To the reader: each result here is what a machine-learned model estimates the named functional would give, not a calculation or measurement. Some random noise has been added.

Surrogate DFT-r2SCAN | a substitutional C atom at the boundary between SiGe(110) and a film of Zr5Ge3 (remark: an idealized interface) | dopant segregation energy (positive if the dopant prefers the semiconductor interior to every interface site) | -2.2 eV
The surrogate DFT-r2SCAN number for the interface segregation energy (referenced to the dopant inside the semiconductor, negative if the best interface site attracts it) of Ge at a site normally held by Si at an interface site in the Pt2Ge/Si(111) stack (remark: an idealized interface) is 0.3 eV.
Surrogate DFT-r2SCAN puts the energy of segregation (dopant at the optimal interface site minus dopant in the semiconductor) for interstitial Al placed at the Ca5Ge3-on-SiGe(001) interface (remark: an idealized interface) at -1.8 eV.
Surrogate DFT-r2SCAN | an extra Ag atom between lattice sites at the Sb (arsenic type)/Ge(110) interface (remark: an idealized interface) | solute segregation energy (energy with the dopant at its preferred interface site less that with it in the semiconductor) | -2.52 eV
Property: interface segregation energy (referenced to the dopant inside the semiconductor, negative if the best interface site attracts it); system: a substitutional N atom at the plane of contact between Y3Au2 and Si(001) (remark: an idealized interface); surrogate DFT-r2SCAN value: about -3.9 eV.
The interfacial segregation energy that surrogate DFT-r2SCAN assigns to interstitial vanadium at the interface between GdSi and Si(110) (remark: an idealized interface) is -2.4 eV.
With exchange and correlation described by surrogate DFT-r2SCAN, the best-site segregation energy (interface minus semiconductor interior) for the Te_Ge substitutional defect at the interface that Ge(001) forms with ScAs (rock salt) (remark: an idealized interface) is about -2.3 eV.
Turning to the Mo3Si/Ge(111) interface with Ga occupying one Ge site (remark: an idealized interface), the surrogate DFT-r2SCAN segregation energy (dopant energy at the best interface site minus that inside the semiconductor) amounts to -0.28 eV.
The value we adopt for the surrogate DFT-r2SCAN interfacial segregation energy of Mo at an interstitial site at the interface between Er3Si5 (AlB2 type with ordered vacancies) and Si(110) (remark: an idealized interface) is -1.2 eV.
[surrogate DFT-r2SCAN] The segregation energy (minimum dopant energy over interface sites minus its energy within the semiconductor) for the Ag_i defect placed at the Tb2O3-on-Si(001) interface (remark: an idealized interface; a learned potential made the glass) is -1.22 eV.
With surrogate DFT-r2SCAN, the dopant segregation energy (positive if the dopant prefers the semiconductor interior to every interface site) for substitutional B on the Si site at the interface of Si(001) with an overlayer of TiPdGe (relaxed from COD 8102974) (remark: an idealized interface) is -1.09 eV.
The surrogate DFT-r2SCAN functional places the interface segregation energy (referenced to the dopant inside the semiconductor, negative if the best interface site attracts it) for the TaN/Si(111) interface with an interstitial Mo atom (remark: an idealized interface) at -0.7 eV.
For In occupying one Si site at the interface between Pt5Ga3 (relaxed from COD 1523253) and Si(001) (remark: an idealized interface), surrogate DFT-r2SCAN gives the solute segregation energy (energy with the dopant at its preferred interface site less that with it in the semiconductor) as -1.09 eV.
The surrogate DFT-r2SCAN result for the segregation energy per dopant atom of the Ni2P/Ge(111) interface with the S-on-Ge substitution (remark: an idealized interface) is -2.27 eV.
In the surrogate DFT-r2SCAN description of an extra Ti atom between lattice sites placed at the Ca5Ge3 (relaxed from COD 1525750)-on-Si(110) interface (remark: an idealized interface), the bulk-to-interface segregation energy is about -0.9 eV.
